Machine-learning estimates, not calculations

β-Si3N4, one Ba atom in place of a host Si atom adjacent to Sn substituting for Si
functional: estimated HSE06
remark: shallow levels aren't counted
0/-1 level, VBM-referenced: 1.98 eV

4H-SiC, one F atom in place of a host C atom and a single Cl atom replacing C side by side
functional: ML-estimated HSE06
remark: shallow levels aren't counted
thermodynamic +4/+3 level above the valence band: 1.18 eV